Compound, Symmetry, System, Method, Phonon thermal diffusivity Dph [mm²/s]
SrYAgS3, C2/m, at 300 K, ML-r²SCAN+rVV10, 0.78
B2NiO6Sn, "R-3, #148", at a temperature of 300 K, ML-r²SCAN+U, 6.6
Li4Ba3Ge2N6, C2/m, at 300 K, ML-r2SCAN, 0.87
NaScGeS4, Imma, at 300 K, ML-r2SCAN, 1.48
Be2Ge2As3P, C2, at 300 K, ML-r2SCAN, 25.1
Tl2MgPdO6, P21/c, at 300 K, ML-r2SCAN, 1.54
Ca6Co2O9Rh2S3, "C2/c, #15", at a temperature of 300 K, ML-r²SCAN+U, 0.78
B2Ba2HgO6, "Aea2, #41", at a temperature of 300 K, ML-r2SCAN, 0.74
CuNiO6Pt2, "Cmmm, #65", at a temperature of 300 K, ML-r²SCAN+U, 13.9
O6SnTiTl4, "P21/m, #11", at a temperature of 300 K, ML-r²SCAN+U, 0.57
Bi4O12Sc3Se3Y3, "P-1, #2", at a temperature of 300 K, ML-r2SCAN, 0.96
Lu2Pt2O7, Fd-3m, at 300 K, ML-r2SCAN, 5.5
Fe4Gd3O12Sm, "Pm, #6", at a temperature of 300 K, ML-r²SCAN+U, 1.67
FNRa2, "R-3m, #166", at a temperature of 300 K, ML-r2SCAN, 0.85
O10Si4SrZr, "P4/ncc, #130", at a temperature of 300 K, ML-r²SCAN+U, 0.87
BaGa4O7, Pmn21, at 300 K, ML-r2SCAN, 0.65
YNbO4, P2/c, at 300 K, ML-r2SCAN, 2.70
Ni(VO)2(NO4)2, C2/m, at 300 K, ML-r²SCAN+U, 1.62
Ca12Ni12WO42, Pmm2, at 300 K, ML-r2SCAN, 1.10
CsNaNbNdO5, "P4/nmm, #129", at a temperature of 300 K, ML-r2SCAN, 1.31
AuReO4, Cmcm, at 300 K, ML-r2SCAN, 0.64
CsPO3, C2221, at 300 K, ML-r2SCAN, 0.45
F4MnZn, "Cmmm, #65", at a temperature of 300 K, ML-r²SCAN+U, 2.40
CrTe2O5, C2/c, at 300 K, ML-r²SCAN+rVV10, 1.38
CdPbS4Tl2, "P1, #1", at a temperature of 300 K, ML-r²SCAN+rVV10, 0.359
AsO5P, "P21/c, #14", at a temperature of 300 K, ML-r²SCAN+rVV10, 3.47
O4SnW, "C2/m, #12", at a temperature of 300 K, ML-r²SCAN+U, 1.46
BrCa2O4P, "Pbcm, #57", at a temperature of 300 K, ML-r2SCAN, 1.10
AlCl6Cs2Na, "P-3m1, #164", at a temperature of 300 K, ML-r²SCAN+rVV10, 0.57
Bi2KO6Sb, "R3, #146", at a temperature of 300 K, ML-r2SCAN, 0.74
Ga7Hg4S8Se8Tl, "P-1, #2", at a temperature of 300 K, ML-r²SCAN+rVV10, 0.41
BiCaO5V, "P21, #4", at a temperature of 300 K, ML-r2SCAN, 0.76